crystal, space group, system, functional, remark, result
Ti3AgAu2Al3, Cmcm, (130) surface, ML-r²SCAN, -, surface energy per unit area 1.47 J/m2
"junction between LaxBi1−xAlO3 (x = 0.5) and silver antimonate, pseudomorphic on SrTiO3(001)", -, -, an ML model of a dielectric-dependent hybrid + spin-orbit coupling, this method failed a lab check, valence band offset ΔEv (positive if lower in AgSbO3) -0.39 eV
413 MAX phase AlTi4N3 (0001)/monoclinic gallium(III) selenide (010) interface, -, -, ML-r2SCAN+rVV10, this method failed a lab check, work of separation per unit area 2.75 J/m2
amorphous As oxynitride with 12% N, -, -, ML-r²SCAN, a learned potential made the glass, energy of formation -1.60 eV atom⁻¹
SrAlSiO4F, C2/c, at 300 kelvin, ML-r²SCAN, -, isotopically pure κph 5.9 W/m·K
Mn2Al13, P-1, (12-1) surface, ML-r²SCAN, -, E_vac − EF 4.17 eV
hexagonal nickel antimonide (10-10)/cubic barium selenide (100) interface, -, -, ML-r2SCAN+rVV10, this method failed a lab check, work of separation per unit area 0.42 J/m2
Hf4Zr12Tl2Cd6CN3, C2/m, -, ML-HSE, -, predicted E_gap 0.00 eV
a-SiO2/a-HfO2 heterostructure with a ternary oxide interlayer of 50 cation% Ba and 50 cation% Pa, -, -, ML-r²SCAN, a learned potential made the glass; this method failed a lab check; the HfO2 is largely crystalline, Vth shift -0.688 V
La5As4Pd23Br2, Fmmm, -, ML-r²SCAN, -, formation energy from the elements -0.74 eV atom⁻¹
MgSn2TeIr2Se2, P4/nmm, -, ML-r2SCAN+rVV10, -, valence-band hole effective mass 0.322 m₀
"rhombohedral boron (01-12)/cubic calcium selenide (100) interface, lattice match 2", -, -, ML-r2SCAN+rVV10, this method failed a lab check, work of separation per unit area 1.20 J/m2